ML estimates for materials that may not exist (not first-principles results)

We ran ML-r2SCAN+rVV10 on amorphous Ta81Si19 oxide (remark: a learned potential made the glass) and found that its density is 6.49 g cm⁻³.

We ran ML-r2SCAN+rVV10 on amorphous B₀.₆₅Zn₀.₂₃Al₀.₁₂O₁.₃₈ (remark: a learned potential made the glass) and found that its density is 2.85 g cm⁻³.

We ran ML-r2SCAN+rVV10 on amorphous Si₀.₃₇S₀.₃₅Te₀.₂₈ (remark: a learned potential made the glass) and found that its density is 3.00 g cm⁻³.

We ran ML-r2SCAN+rVV10 on amorphous Fe71Si24Al5 oxide (remark: a learned potential made the glass) and found that its density is 4.11 g cm⁻³.

We ran ML-r2SCAN+rVV10 on amorphous As22Ge26Sn52 (remark: a learned potential made the glass) and found that its density is 5.94 g cm⁻³.

When Co₀.₇₁Zr₀.₁₈P₀.₁₁ glass is calculated with ML-r²SCAN (remark: a learned potential made the glass), the density is 7.98 g cm⁻³.

We ran ML-r2SCAN+rVV10 on amorphous hafnium lutetium aluminum oxynitride (Lu/(Hf+Lu+Al) = 0.12, Al/(Hf+Lu+Al) = 0.05, N/(N+O) = 0.46) (remark: a learned potential made the glass) and found that its density is 9.77 g cm⁻³.

When amorphous titanium yttrium oxynitride (Y/(Ti+Y) = 0.5, N/(N+O) = 0.79) is calculated with ML-r2SCAN+rVV10 (remark: a learned potential made the glass), the density is 4.69 g cm⁻³.